Surrogate-model predictions

Within ML-HSE06, Si at a site normally held by Hf as a nearest neighbour of the Re_Hf substitutional defect in HfO2 in Pca21 (remark: shallow levels aren't counted) is found to have a position of the -4/-5 level above the VBM of 5.54 eV.